Estimates, from a fitted model

Each compound, then its ML-estimated energy of formation [eV per atom]
Br$_3$HgRb: -1.19
PtSe: -0.32
Cu$_8$Sn$_3$Pb$_2$Se$_6$S$_4$: -0.34
Be$_2$Nb: -0.28
ScSn$_3$: -0.45
Re$_2$SO$_9$: -1.47
Al$_3$Ba$_7$ (space group P6$_3$mc): -0.14
rubidium tetrachloroplatinate(II) (Rb2PtCl4): -1.58